Estimates, from a fitted model

Table. ML-estimated second-order elastic constant C11 [GPa].
cubic Ca3MgNb2O9 (Pm-3m, cubic), 263
Eu2Cl5, 62
Sr2TiBr2F6, 72
Cr3Cl, 157
Zn2Si, 135
Cd2Ge, 90
ZrAg8O6, 123
Gd1.28Y0.72O3, 213
B2Mo5As, 440
KBr0.74Cl0.26, 36.6
Ge3Sb4, 66
Li0.84Sc0.9Zr0.16O2, 241
ZnSi2, 132
BiO, 141
V2Al20.1Sn0.1, 140
Ti3Ge, 209
Tl3SbSe3, 30.5
MoC, 618
DyTeO4, 245
OsPb2Te, 105
Rh2SeO6, 247
NaNiCl3, 44.5
Cr3Si0.95Rh0.05, 385
Mn0.222Zn0.518Fe0.18Mg0.08Al2O4 (Fd-3m), 291